Task: estimate the ML-r²SCAN result for SmSc2MgC (I-4m2).
Answer: shear modulus 42.8 GPa

Task: estimate the ML-r2SCAN+rVV10 with HSE06 band edges result for the orthorhombic yttrium fluoride (010)/cubic copper niobium sulfide (110) heterojunction.
Answer: valence offset (film less substrate) -5.34 eV

Task: estimate the ML-r2SCAN+rVV10 result for the neutral V_Rh defect in Pd2RhSe4 (I4/mcm) (μ_Rh at the Rh-rich limit).
Answer: formation energy 1.56 eV

Task: estimate the ML-r2SCAN+rVV10 with HSE06 band edges result for the platinum ditelluride/monolayer WSSe (Se side down) junction (remark: this method failed a lab check).
Answer: electron barrier 1.04 eV